compound & symmetry & functional & bulk resistivity at room temperature [micro-ohm cm] \\
\hline
Zn12Ni3Ir & Pmm2 & ML-PBEsol + SOC & 16.7 \\
LaYSe$_2$ & No. 123 & ML-r2SCAN meta-GGA & 28.5 \\